Estimated by a model fitted to DFT

Within estimated DFT-HSE06, the Al_B–As_N pair in h-BN is found to have a binding energy (positive if they attract) (Al_B(0) + As_N(+1) → Al_B–As_N(+1)) of 0.56 eV.